Surrogate-model predictions

- zinc-blende ZnSe, interstitial Cl atom with Y at a site normally held by Zn as its nearest neighbour: ML-estimated HSE06 charge-conserving binding energy for Y_Zn(+1) + Cl_i(0) → Y_Zn–Cl_i(+1) 0.32 eV
- β-Si3N4, Mg_Si substitution next to sodium at a silicon site: ML-HSE06 stabilization energy of the pair in Mg_Si(-1) + Na_Si(-1) → Mg_Si–Na_Si(-2) 0.59 eV
- monoclinic HfO2, complex of a Mg atom occupying a Hf site and P substituting for Hf: estimated HSE06 binding energy (positive if they attract) (Mg_Hf(0) + P_Hf(+1) → Mg_Hf–P_Hf(+1)) 0.98 eV
- orthorhombic Si2N2O, nearest-neighbour configuration of substitutional Ti on the Si site and an extra C atom between lattice sites: ML-HSE06 reaction energy gain for Ti_Si(0) + C_i(-1) → Ti_Si–C_i(-1) 1.09 eV
- 2H-WS2 (P63/mmc), K_W-Sr_W pair: surrogate HSE06 binding energy of the complex formed via K_W(-1) + Sr_W(-2) → K_W–Sr_W(-3) 1.02 eV
- α-quartz SiO2, Hf at a site normally held by Si next to the S-on-O substitution: ML-HSE06 fixed-charge binding energy for Hf_Si(0) + S_O(+2) + 2 h⁺ → Hf_Si–S_O(+4) 2.55 eV
- theta-Al2O3, vacancy on the aluminum site next to the aluminum vacancy: surrogate HSE06 binding energy (positive if they attract) (v_Al(0) + v_Al(0) → v_Al–v_Al(0)) 1.12 eV
- bixbyite In2O3, one Mg atom in place of a host In atom in the first coordination shell of S on the O sublattice: ML-HSE06 association energy for Mg_In(-1) + S_O(+4) → Mg_In–S_O(+3) 2.6 eV
- tetragonal GeO2, one Ta atom in place of a host Ge atom in the first coordination shell of one Ta atom in place of a host Ge atom: ML-HSE06 binding energy of the +2 complex -0.18 eV
- tetragonal SrTiO3, first-neighbour pair formed by a vacancy left by a missing Ti atom and Be substituting for Ti: surrogate HSE06 binding energy of the pair in charge state 0 0.89 eV
- fluorite CaF2, In replacing a Ca atom paired with substitutional N on the F sublattice: ML-estimated HSE06 binding energy of the complex formed via In_Ca(+1) + N_F(-2) → In_Ca–N_F(-1) 2.42 eV
- 4H-SiC, single Ta atom replacing C and Cl occupying one C site side by side: surrogate HSE06 binding energy evaluated at the valence band's top -1.08 eV
- elemental silicon (Si), complex formed by a substitutional Pd impurity and a substitutional vanadium impurity: surrogate HSE pairing energy (Fermi level at the valence band maximum, positive means attraction) 0.49 eV
- wurtzite AlN, Ca_Al-O_i complex: estimated HSE06 pair binding energy at total charge -1 0.63 eV
- zinc-blende GaAs, substitutional Ca on the Ga site directly beside Be substituting for Ga: ML-HSE06 energy released by the reaction Be_Ga(-1) + Ca_Ga(-1) → Be_Ga–Ca_Ga(-2) -0.17 eV
- hafnon, HfSiO4, single Sc atom replacing Si immediately neighbouring C at a site normally held by O: ML-HSE06 energy released by the reaction C_O(-1) + Sc_Si(-1) → C_O–Sc_Si(-2) -0.62 eV
- wurtzite GaN, Sc_Ga substitutional defect adjacent to Ca on the Ga sublattice: ML-HSE06 binding energy of the complex formed via Ca_Ga(0) + Sc_Ga(0) → Ca_Ga–Sc_Ga(0) 0.03 eV
- monoclinic ZrO2 (P21/c), Al_Zr-Be_Zr complex: ML-estimated HSE06 neutral binding energy 1.41 eV
- bulk hexagonal BN, complex of an extra Li atom between lattice sites and Ca on the B sublattice at nearest-neighbour separation: surrogate HSE06 binding energy of the pair in charge state 0 2.44 eV
- zinc-blende ZnS (F-43m), complex of a F atom occupying a S site and a H interstitial: estimated HSE06 stabilization energy of the pair in F_S(+1) + H_i(-1) → F_S–H_i(0) 1.81 eV
- anatase TiO2 (I41/amd), nearest-neighbor pair of W on the Ti site and N replacing an O atom: ML-HSE06 E_B (neutral) 2.25 eV
- β-Ga2O3, substitutional N on the O site paired with Al substituting for Ga at nearest-neighbour distance: ML-predicted HSE06 charge-conserving binding energy for Al_Ga(0) + N_O(+4) → Al_Ga–N_O(+4) -0.55 eV
- zinc-blende SiGe, Be on Ge's site next to Mg on Ge's site, an ordered alloy: ML-predicted HSE06 binding energy for E_F pinned at the valence band's top 0.61 eV
- C (Fd-3m), Sc at a C site paired with an extra, interstitial Co atom: estimated HSE06 binding energy with pair and constituents neutral 4.48 eV
- wurtzite BeO (P63mc), nearest-neighbour pair of B occupying one Be site and one I atom in place of a host O atom: ML-HSE06 binding energy for E_F pinned at the conduction band's bottom 2.38 eV
- crystalline InGaZnO4, with Ga and Zn ordered in rows, nearest-neighbour configuration of the Al-on-Ga substitution and Se at a site normally held by O: ML-predicted HSE06 pair binding energy at total charge +4 0.18 eV
- wurtzite ZnO, substitutional Cd on the Zn site directly beside a single Li atom replacing Zn: estimated HSE06 binding energy (positive if they attract) (Cd_Zn(+1) + Li_Zn(-1) → Cd_Zn–Li_Zn(0)) 0.63 eV
- cassiterite (SnO2), complex of Br substituting for O and a F atom at an interstitial site: surrogate HSE06 defect-pair binding energy for Br_O(+2) + F_i(+1) → Br_O–F_i(+3) 0.9 eV
- hexagonal La2O3 (P-3m1), Cl_i-La_i pair: ML-predicted HSE06 fixed-charge binding energy (q = 0) 0.69 eV
- α-SnO, complex of Zn in place of one Sn atom and a Cl atom at an interstitial site: surrogate HSE06 defect-pair binding energy for Zn_Sn(0) + Cl_i(+1) → Zn_Sn–Cl_i(+1) 0.58 eV
- cubic Sc2O3 (Ia-3), vacancy of Sc next to interstitial C: surrogate HSE06 complex binding energy, v_Sc(-3) + C_i(+4) → v_Sc–C_i(+1) 5.75 eV
- zinc-blende CdTe (F-43m), complex of B replacing a Cd atom and In substituting for Cd: ML-predicted HSE06 binding energy at E_F = the conduction band's bottom -0.16 eV